ML estimates for real and hypothetical materials (not calculations).

Calculations on a (001)-oriented surface of MgO2Sr [P4122, tetragonal] with ML-r²SCAN+rVV10 yield a surface energy γ of 1.08 J/m².
Calculations on Au3Ba2InPt4 [P-4m2, tetragonal] with ML-r²SCAN yield a ħω_p of 3.68 eV.
Calculations on N-site C in Al3N4Sc [Cm, monoclinic] with ML-HSE (remark: further charges may be stable) yield an E(0/-) - E_VBM of 1.74 eV.
With ML-HSE, we obtain for Mg2P2Sr [P-3m1, trigonal] a predicted electronic band gap of 2.09 eV.
With ML-HSE, we obtain for a (110)-oriented surface of AgF3Mg [Imma, orthorhombic] (from the bulk band edges) an ionization potential of 7.94 eV.
With ML-r²SCAN with HSE06's shift, we obtain for Si32.7Zn1O66.3 glass (remark: a learned potential made the glass; this method failed a lab check) a predicted optical band gap E_g from the Tauc plot of 7.39 eV.
Calculations on AsHfLaO3Zn [P-1, triclinic] (at T = 300 K) with ML-r²SCAN yield a phonon thermal conductivity of the isotopically pure crystal of 3.7 W/mK.
Calculations on monolayer BiOI on Ti(10-11) with ML-r²SCAN+rVV10 with HSE06 band edges (remark: this method failed a lab check) yield a Schottky barrier Φ_n of -0.67 eV.